Properties predicted by machine learning for possibly hypothetical materials.

| formula | symmetry | system | method | remark | result |
|---|---|---|---|---|---|
| InBO3 | R-3c | Be on B's site | ML-HSE06 hybrid DFT | further charges may be stable | (0/-) level relative to the valence band maximum 1.08 eV |
| double-layer AgGaGe₂Se₆ | - | - | ML-r2SCAN+rVV10 | this method failed a lab check | energy per unit area required to separate the layers 0.271 J m⁻² |
| Na₄ZnP₆O₁₈·6H₂O | P1̄, No. 2 | - | ML-r2SCAN meta-GGA | - | predicted band gap 5.88 eV |
| amorphous Si39B27Mg26Y8 oxide | - | - | ML-r2SCAN+rVV10 | a learned potential made the glass | formation energy -2.94 eV/atom |
| WRe₃N | Pnnm, No. 58 | - | ML-r2SCAN meta-GGA | - | Drude plasma energy ħΩ_p 4.44 eV |
| Sr2Sn5Pb5S12 | P21/m | (100) surface | an ML model of the study of adsorption in HSE06+D4 (starting from r2SCAN+rVV10's structures) | - | adsorption energy of oxygen from HSE06 with the D4 dispersion correction 1.65 eV |
| Ba₃Zn₂Ni₃ | P6₃/mmc, No. 194 | (101̄0) slab | ML-r2SCAN meta-GGA | - | vacuum work function 2.17 eV |
| CaSnO₃(0001) (R3̄) grown on SrV₂O₆(100) (Pnma) | - | - | ML-r2SCAN+rVV10 with HSE06 band edges | - | VBM of the film relative to the substrate 2.81 eV |